Estimates, from a fitted model

For each compound: ML-estimated elastic constant C33 [gigapascals]; ML-estimated thermal conductivity λ [W m⁻¹ K⁻¹]; ML-estimated volume per atom [Å³]; ML-estimated Debye temperature [K]
ZnPbO3 (R-3c) is 202 4.06 12.13 327
Sr2NbBrF8 is 71 1.07 16.00 282
MnW2B2C is 529 23.5 9.94 511
CeIr2La2 is 115 2.41 25.7 150
Ni3Pt2C3O11 is 233 4.55 10.34 422
K2Ti2As2O is 59 2.20 21.7 233
Ta2Fe3O8 is 242 2.83 11.30 406
TaC2 is 743 51 9.69 651
Mg0.044Hf0.044Al0.8208In0.0912N is 324 9.8 11.19 742
CuBrF is 27.3 2.55 18.45 194
NiB2 is 410 49.6 7.75 743
V3ZnF17 is 42.3 1.47 13.47 286
NaPS3 is 35.2 1.56 23.3 224
Hg9S4I7 is 45.5 0.323 31.4 103
CaNi(CO3)2 is 125 4.92 10.37 557
HoAgSe2 is 83 0.91 24.7 201